B3Ga5O12 (space group Ia-3d) / ML-r²SCAN / CBM effective mass 0.39 m_0
LaNbInFeO₇ (space group P6₃cm) / ML-r2SCAN+U / CBM effective mass 6.8 m_0
GaNaB$_2$O$_6$ (space group P1, #1) / ML-r2SCAN+U / CBM effective mass 3.0 m_0
VCrCoO$_4$ (space group Imma, #74) / ML-r2SCAN+U / CBM effective mass 4.2 m_0
Mn$_2$S$_4$ (space group P$\bar{1}$, #2) / ML-r2SCAN+rVV10 / CBM effective mass 1.19 m_0
ScDy$_5$BO$_6$F$_9$ (space group R3, #146) / ML-r²SCAN / CBM effective mass 7.7 m_0
MgRhF5 (space group C2/c) / ML-r²SCAN / CBM effective mass 2.13 m_0
RhSeF (space group P2$_1$/c, #14) / ML-r²SCAN / CBM effective mass 1.08 m_0